# Approximate values from a learned model for real and hypothetical materials (not simulated directly)

Task: estimate the ML-r2SCAN result for Al3GaSi12Ni9Pt7 [C2/m].
Answer: states at Fermi level with spin-orbit coupling 0.247 per eV per atom

Task: estimate the ML-r²SCAN, against HSE06's band edges result for a substitutional silicon impurity at the phosphorus site (Si_P) in ZnIn2SnP4 [I-42m].
Answer: defect's deepest level, from the nearer band edge 0.336 eV

Task: estimate the ML-r2SCAN result for RuW2S4 [P-1].
Answer: estimated gap slope with log volume 1.82 eV

Q: What does ML-r2SCAN give for Sc2OAu [R-3m]?
A: The estimated band gap with spin-orbit coupling is 0.01 eV.

Task: estimate the ML-r2SCAN result for Sc4CoCd [Pmn21].
Answer: longitudinal sound speed 4.75 km/s

Task: estimate the ML-r2SCAN result for Ta2Nb2Ga2Co3Ir3 [P-3m1].
Answer: interband ε2 (1 eV) 20.7

Task: estimate the ML-r²SCAN+rVV10 result for Be(CN)2 [I-42d].
Answer: net moment 0.000 μB per atom

Q: What does ML-r²SCAN+rVV10 give for CoRhAs4 [P2/m]?
A: The transverse sound speed is 3.42 km/s.

Task: estimate the ML-r2SCAN result for Fe4Pd [I4/m].
Answer: reflectance (633 nm) 58.8 %

Q: What does ML-r2SCAN give for ThW2Si2C [P3221]?
A: The absorption of a small sphere in water (700 to 1350 nm) is 4.64 μm²/μm³.

Q: What does ML-r2SCAN give for NaGaO2 [Pna21]?
A: The longitudinal sound speed is 5.75 km/s.

Task: estimate the ML-r2SCAN result for Zr3FeNi3 [C2/m].
Answer: net moment 0.001 μB per atom